compound  theory  remark  density [g/cm³]
amorphous Hf74Zr21Si5 oxide  ML-r2SCAN+rVV10  a learned potential made the glass  8.33
non-crystalline Co-Si-B (13 at.% Si and 10 at.% B, balance Co)  ML-DFT (r2SCAN)  a learned potential made the glass  8.03
glassy BiPON (22.2 at.% Bi, 14.2 at.% P, 52.7 at.% O and 10.8 at.% N)  ML-r2SCAN+rVV10  a learned potential made the glass  6.60
amorphous Si44Al29Nb27 oxide  ML-r2SCAN+rVV10  a learned potential made the glass  3.00
amorphous Sb72Ge3Te25  ML-r2SCAN+rVV10  a learned potential made the glass  6.08
glassy Se-Ti-As (23 at.% Ti and 16 at.% As, balance Se)  ML-r2SCAN+rVV10  a learned potential made the glass  4.40
amorphous Ta58Hf32La10 oxide  ML-r2SCAN+rVV10  a learned potential made the glass  8.08
amorphous Fe71B19Zr10  ML-DFT (r2SCAN)  a learned potential made the glass  7.24
glassy indium zinc hafnium oxide (In$_{0.54}$Zn$_{0.32}$Hf$_{0.14}$O$_{1.41}$)  ML-r2SCAN+rVV10  a learned potential made the glass  7.01
non-crystalline Co-Nb-Ta (31 at.% Nb and 18 at.% Ta, balance Co)  ML-DFT (r2SCAN)  a learned potential made the glass  10.68
amorphous Si97Hf3 oxide  ML-r2SCAN+rVV10  a learned potential made the glass  2.37
amorphous W30In29Zn22Sn19 oxide  ML-r2SCAN+rVV10  a learned potential made the glass  6.60